the cubic Pd2 Zn1 Zr1(100) surface [Fm-3m, no. 225] was studied in ML-RPBE, where its E_ads(N) from RPBE equals -1.27 eV.
trigonal In1 Pt2 Se3 [P-3m1, no. 164] was studied in ML-r2SCAN+rVV10, where its G equals 30.1 GPa.
Within ML-HSE06, the cubic ordered Mg0.5Zn0.5F2(331) surface [Fm-3m, no. 225] (from the bulk band edges) is found to have an IP of 10.45 eV.
CsZnSb [P63/mmc] was studied in ML-r2SCAN+rVV10, where its heat of formation equals -0.51 eV atom⁻¹.
hexagonal H6 La1 Y2 [P-62m, no. 189] was studied in ML-r2SCAN, where its heat of formation equals -0.73 eV atom⁻¹.
Within ML-HSE06, monoclinic Br5 Cl4 Fr2 Mo1 U1 [C2/c, no. 15] is found to have an estimated band-gap energy of 2.43 eV.
Within ML-r2SCAN+rVV10, orthorhombic In1 La3 Li1 Zr1 [Cmcm, no. 63] is found to have a G of 20.4 GPa.
The (001) surface of ZnGaH5 [C2/c] (from the bulk band edges) was studied in ML-r2SCAN, where its IP equals 6.73 eV.
Within an ML model of a dielectric-dependent hybrid with spin–orbit coupling, Ba0.5Sr0.5Zr0.25Ge0.75O3/CaTiO3, (001) orientation, at the in-plane lattice constant of PbTiO3 (remark: this method failed a lab check) is found to have a band offset VBM(Ba0.5Sr0.5Zr0.25Ge0.75O3) − VBM(CaTiO3) of -0.11 eV.
Zr9UN9 [C2/m] was studied in ML-r2SCAN+rVV10, where its heat of formation equals -1.88 eV atom⁻¹.
Within ML-r2SCAN, the cubic Ge1 Pr1 Rh1(110) surface [F-43m, no. 216] is found to have a r2SCAN-calculated hydrogen adsorption energy ΔE_H of -0.61 eV.
monoclinic Cu2 Ga1 Ge1 P1 S3 [Cm, no. 8] was studied in ML-HSE06, where its estimated band-gap energy equals 1.43 eV.
Within ML-r2SCAN+rVV10 with HSE06 band edges, the rhombohedral BiFeO3(11-20)/orthorhombic PbZrO3(100) interface is found to have a band offset VBM(BiFeO3) − VBM(PbZrO3) of -1.07 eV.
Within ML-RPBE, the cubic Mn1 Ni2 Sn1(110) surface [Fm-3m, no. 225] is found to have an E_ads(N) from RPBE of -0.09 eV.
Within ML-r2SCAN+rVV10, Pd(001) on a wurtzite-structured GaN(10−10) substrate (remark: this method failed a lab check) is found to have an ideal work of separation of 2.45 J/m2.
orthorhombic Al4 Co1 Pr1 Sr1 Y1 [Amm2, no. 38] was studied in ML-r2SCAN, where its plasma frequency equals 2.41 eV.